* Zn(10-10)/monolayer Bi2Te3 contact: ML-r2SCAN+rVV10 unrelaxed W_sep 0.42 J/m2